Learned estimates of DFT results for materials that may not exist (not simulated directly):

Li replacing Cd (LiCd) in Be$_2$CdS$_3$ (#131) (growth conditions giving the lowest defect formation energy) was studied in ML-r²SCAN with HSE06 band edges (remark: further charges may be stable), where its formation energy with the Fermi level at midgap equals -0.5 eV.
C$_{12}$H$_{10}$CdCl$_2$N$_2$O$_6$ (#14) was studied in ML-r²SCAN+rVV10 (remark: without LO-TO splitting), where its maximum zone-center phonon frequency (no LO-TO splitting) equals 3501 cm^-1.
Al$_5$Mn$_8$Li$_3$ (#229) was studied in ML-DFT-r2SCAN, where its predicted E$_g$ equals 0.0 eV.
Ca vacancy in Ca5MgO6 (C2/m) (in the growth that favours it most) was studied in ML-r²SCAN with HSE06 band edges (remark: further charges may be stable), where its formation energy with the Fermi level at midgap equals -0.2 eV.
Within ML-r²SCAN+rVV10, NdMo6Se8 (R-3) (remark: 4f levels left out) is found to have a predicted E$_g$ of 0.0 eV.
Within ML-DFT-r2SCAN, the a-ZrO$_2$–largely disordered CdIr interface, with 2 O/nm² at the interface (remark: a learned potential made the glass; this method failed a lab check) is found to have an effective work function of 4.7 eV.
Within ML-r²SCAN with HSE06 band edges, Pt$_2$Te$_3$ on a c-BN (001) substrate (remark: this method failed a lab check) is found to have an n-type Schottky barrier height of 3.3 eV.
a-Nb$_2$O$_5$/3C-SiC was studied in ML-r²SCAN with hybrid band edges (remark: a learned potential made the glass; this method failed a lab check), where its conduction band lineup (Nb$_2$O$_5$ measured from 3C-SiC) equals 0.7 eV.
PtGa2 on 4H-SiC(0001) was studied in ML-DFT-r2SCAN, where its interface energy E$_{int}$ equals 1.6 J m⁻².
Within ML-r²SCAN+U+rVV10, CrTl$_2$NaCl$_6$ (#164) is found to have an effective mass (holes) of 2.7 m0.
Within ML-r²SCAN+U, Ni$_3$CdAs$_2$P$_2$Se$_{14}$ (#14) (T = 300 K) is found to have a k$_L$ (no isotope scattering) of 0.8 W/(m·K).
Ru$_2$In$_2$CdHfCa$_4$O$_{15}$ (#15) was studied in ML-DFT-r2SCAN (remark: without LO-TO splitting), where its maximum zone-center phonon frequency (no LO-TO splitting) equals 762 cm^-1.